amorphous SiO2/HfO2 with an oxide layer of 50% Po and 50% Dy | ML-r2SCAN (remark: a learned potential made the glass; this method failed a lab check; the HfO2 is largely crystalline) | threshold shift -0.74 V
amorphous SiO₂/HfO₂ gate stack with 75% Li–25% Mg oxide dipole layer | ML-r2SCAN (remark: a learned potential made the glass; this method failed a lab check; the HfO2 is largely crystalline) | threshold shift -0.75 V
amorphous SiO₂/HfO₂ stack with an oxide layer whose cations are 50% samarium and 50% tin at a combined areal density of 3.6×10¹⁴ cm⁻² | ML-r2SCAN (remark: a learned potential made the glass; this method failed a lab check; the HfO2 is largely crystalline) | threshold shift -0.26 V
amorphous SiO₂/HfO₂ gate stack with 75% Gd–25% Y oxide dipole layer | ML-r2SCAN (remark: a learned potential made the glass; this method failed a lab check; the HfO2 is largely crystalline) | threshold shift -0.44 V
amorphous SiO₂/HfO₂ gate stack with 75% Cs–25% Sc oxide dipole layer | ML-r2SCAN (remark: a learned potential made the glass; this method failed a lab check; the HfO2 is largely crystalline) | threshold shift -1.75 V
amorphous SiO2/HfO2 with an oxide layer of 50% Mg and 50% Ti, at 3.6×10¹⁴ cations/cm² | ML-r2SCAN (remark: a learned potential made the glass; this method failed a lab check; the HfO2 is largely crystalline) | threshold shift -0.18 V
amorphous SiO₂/HfO₂ gate stack with 75% Sm–25% Y oxide dipole layer | ML-r2SCAN (remark: a learned potential made the glass; this method failed a lab check; the HfO2 is largely crystalline) | threshold shift -0.48 V
amorphous SiO₂/HfO₂ gate stack with PO_x dipole layer | ML-r2SCAN (remark: a learned potential made the glass; this method failed a lab check; the HfO2 is largely crystalline) | threshold shift -0.48 V